- Ra5P3H in P63/mcm, hexagonal: ML-r2SCAN + spin-orbit coupling band gap Eg including spin-orbit coupling (r2SCAN) 1.05 eV
- CsBr2F7 in P-1: ML-r2SCAN + spin-orbit coupling band gap Eg including spin-orbit coupling (r2SCAN) 3.50 eV
- RhTl3LiIF6 in Amm2, orthorhombic: ML-r2SCAN + spin-orbit coupling band gap Eg including spin-orbit coupling (r2SCAN) 1.76 eV
- Na2Mn2S3 in C2/c: ML-r2SCAN + spin-orbit coupling band gap Eg including spin-orbit coupling (r2SCAN) 2.32 eV